Surrogate-model predictions

With estimated r2SCAN+rVV10, we obtain for hexagonal Cd(10-11)/trigonal Ti3O(0001) a work of separation of 2.85 J/m^2. With estimated r2SCAN+rVV10, we obtain for orthorhombic Ru4Si3(001)/cubic Fe(110) a work of separation of 4.16 J/m^2. With estimated r2SCAN+rVV10, we obtain for hexagonal Zr5Ge3(10-10)/tetragonal Zr5Te4(100) a work of separation of 1.7 J/m^2. Calculations on cubic ScRh3(100)/hexagonal MgTe(11-20) with estimated r2SCAN+rVV10 (remark: this method failed a lab check: work of separation) yield a work of separation of 2.05 J/m^2.